face-centered cubic Pt(100) on top of wurtzite-kesterite Ag2ZnSiS4(010) / ML-r2SCAN+rVV10 (remark: this method failed a lab check) / interface separation energy: 1.8 J m⁻²
CaGe2SrZn2 (space group No. 164) / ML-r2SCAN / bulk modulus: 54 GPa
strontium pyrovanadate (space group No. 14) / ML-HSE06 / ε_∞: 3.2
PtGa2SiS6 (space group C2/c), Si migration by the interstitial mechanism, charge: 1, path: the easiest / ML-HSE06 on a learned potential's paths / migration barrier E_m: 1.1 eV
InxGa1−xAs (x = 0.8125)/AlAs1−xPx (x = 0.1875) heterojunction, pseudomorphic on InP(110) / ML-HSE06+SOC (remark: this method failed a lab check) / CBO (second layer − the first layer): 0.7 eV
GaP0.5Sb0.5/Al0.375Ga0.625P on ZnS0.4375Se0.5625(110) / ML-HSE06+SOC (remark: this method failed a lab check) / CBO (second layer − the first layer): 0.1 eV
W host with Ta solute at T = 800 K / ML-r2SCAN / grain boundary segregation free energy: -0.2 eV
SiO2/HfO2 (amorphous, oxide dipole layer with Ga/U = 75/25) / ML-r2SCAN (remark: a learned potential made the glass; this method failed a lab check; the HfO2 is largely crystalline) / threshold voltage shift: 0.07 V